This document contains no calculations or measurements, only machine-learned estimates of what each named method would give. Some random noise has been added.

Estimated r2SCAN predicts the work of separation for RuSi(110) (caesium chloride structure) covered first with 8.4e14 C atoms per square centimetre and then with TiN(001) (remark: not checked against measurements) to be about 1.6 J/m2.
Note on Sb(0001)/Al2O3(100) (β-gallia structure) with F impurities at 8.2e14 cm⁻² between film and substrate (remark: not checked against measurements): interfacial work of separation with estimated r2SCAN is 0.1 J/m².
In the case of Bi(0001) deposited over B at 13.4 atoms per nm² on MoN-ended δ-MoN-type MoN(11-20) (remark: not checked against measurements), the relaxed separation work from estimated r2SCAN is 0.5 J/m2.
Here the dopant segregation energy (best interface site relative to the semiconductor interior, negative if the interface is preferred) for the Na interstitial where TiB2 (AlB2 type) meets Si(111) (remark: an idealized interface) is given by estimated r2SCAN as about -0.6 eV.
Estimated HSE06 predicts the neutral-state binding energy for one Sb atom in place of a host O atom in the first coordination shell of Hf at a site normally held by Al in Al2O3 (R-3c) to be 3.65 eV.
We report the estimated HSE06 binding energy (separated minus paired, all defects neutral) for the Nb_Mg substitutional defect paired with one Y atom in place of a host Mg atom at nearest-neighbour distance in MgO (Fm-3m) as 1.4 eV.
Result for the nearest-neighbour configuration of one Au atom in place of a host Ge atom and Al at an interstitial site in SiGe (remark: all defects neutral), estimated HSE06 level, pair binding energy: about 2.3 eV.
Next is a layer of Pb(001) on a substrate of C40-type TaSi2(11-21) with S at 1 monolayer coverage sandwiched between them (remark: this method has passed no lab check, and failed one on pairs that react), where estimated r2SCAN+rVV10 puts the relaxed separation work at 0.8 J/m².
